A fitted model's guesses for possibly hypothetical materials (not simulated directly)

## SiO₂ (101) [I4̄2d]/InSe (0001) [P6₃/mmc] junction
ML-r2SCAN+rVV10 with HSE06 band edges results
valence-band edge of SiO₂ above that of InSe: -3.66 eV